# A fitted model's guesses for real and hypothetical materials

* CeCu2O2Te2Y (P4mm, #99): ML-r2SCAN+U and HSE06 electronic permittivity 6.77
* FeNi3Rh3V (Pm, #6): ML-r2SCAN, quasi-harmonic to first order mean linear thermal expansion at 300 K by r2SCAN 10.0 10⁻⁶/K